Every entry in this file is a machine-learned estimate of what the listed functional would return, not a calculated or measured result. Some random noise has been added.

For the defect in Si made by adding one Al atom in an interstitial position to a single N3V defect, we find the ML-predicted HSE06 interstitial detachment energy (cost of moving the added interstitial far from the cluster, all species neutral) to be 3.0 eV.
Estimated bulk-to-interface transfer energy (dopant energy at the best interface site minus that in the semiconductor) for the S_Si substitutional defect at the plane of contact between Os and Si(001) (remark: an idealized interface) (ML-predicted r2SCAN): -2.1 eV.
In the case of N occupying one Si site in the interfacial region of La/Si(110) (remark: an idealized interface), the best-site segregation energy from ML-predicted r2SCAN is -3.2 eV.
Q: What is the ML-predicted HSE06 complex binding energy (sum of the two neutral formation energies minus that of the neutral pair) for a defect pair in hafnon, HfSiO4 with Ru at a site normally held by Si next to an interstitial S atom? A: 2.9 eV.
The ML-predicted r2SCAN+rVV10 number for the film-substrate work of separation (including relaxation, with the impurity remaining on the surface where it is more stable) of Sn(100) bonded to Hf-ended HfB2(0001) (aluminium diboride structure) with S at a dose of 8.8e14 cm^-2 in between (remark: this method has passed no lab check, and failed one on pairs that react) is 0.46 J/m2.
Here the relaxed separation work for Tl(0001) on MoSi2(101) (molybdenum disilicide structure) with B at a dose of 3.2e14 cm^-2 between them (remark: not checked against measurements) is given by ML-predicted r2SCAN as 0.9 J/m2.
Method: ML-predicted HSE06; property: total complex binding energy (summed formation energies of the neutral constituents minus that of the neutral cluster); structure: a monovacancy with two As and one N substituted in its first shell in Ge; value: about 4.7 eV.
For a single N interstitial directly beside the Zr_B substitutional defect in BAs, ML-predicted HSE06 gives the pair dissociation energy (energy needed to split the neutral pair into isolated neutral defects) as 2.58 eV.
We consider a complex of a single Sr atom replacing Ge and the Mo-on-Ge substitution at nearest-neighbour separation in Ge, for which the ML-predicted HSE06 pairing energy (isolated neutral defects minus neutral pair, positive if bound) is 2.1 eV.
If ML-predicted HSE06 is used for a vacant site bordered by four Mg in substitutional positions in Si after capturing a single Mo interstitial, the resulting interstitial trapping energy (energy before capture minus energy after, neutral charge states throughout) is about 2.3 eV.
ML-predicted r2SCAN puts the segregation energy (energy change on moving the dopant from inside the semiconductor to its most stable interface site) for a single C atom replacing Si at the Si(111) face beneath a layer of Fe3Si (remark: an idealized interface) at 0.6 eV.
The ML-predicted HSE06 number for the interstitial binding energy (relative to the existing neutral cluster and a distant neutral interstitial, positive if bound) of the vacancy-centred Bi3V cluster in silicon with an extra Zn atom between lattice sites attached is about 2.7 eV.
We consider a complex of Cu on the Mo sublattice and substitutional As on the S site at nearest-neighbour separation in monolayer MoS2, for which the ML-predicted HSE06 binding energy (separated minus paired, all defects neutral) is 1.27 eV.
Question: For the Ta interstitial sitting between the HfN (rock salt) film and the SiGe(110) surface (remark: an idealized interface), what is the solute segregation energy (energy with the dopant at its preferred interface site less that with it in the semiconductor) in ML-predicted r2SCAN? Answer: about -2.6 eV.
The entry for the Na(110)/rock salt-type TaN(001) interface with 1.7e14 atoms/cm² of Cl (remark: this method has passed no lab check, and failed one on pairs that react) records the ML-predicted r2SCAN+rVV10 interfacial work of separation as 0.9 J/m2.
What does ML-predicted r2SCAN give for the minimum segregation energy (interface minus semiconductor interior, at the most favourable site) of an interstitial F atom at the boundary between Ge(110) and a film of TiN (remark: an idealized interface)? -2.15 eV.
Within ML-predicted HSE06, the binding energy (neutral pair relative to its separate neutral parts, positive if bound) for a pair of adjacent defects in SiGe (F-43m) comprising Y occupying one Ge site and the Zn interstitial comes to about 3.20 eV.
Checked the ML-predicted r2SCAN bulk-to-interface transfer energy (dopant energy at the best interface site minus that in the semiconductor) for Zn substituting for Si sitting between the ErSi (CrB type) film and the SiGe(001) surface (remark: an idealized interface) and got -1.60 eV.
